Surrogate-model predictions

Crystal, Case, Functional, Binding energy when E_F lies at the conduction band's bottom [eV]
monoclinic HfO2, Li_Hf-C_i pair, estimated HSE06, -1.15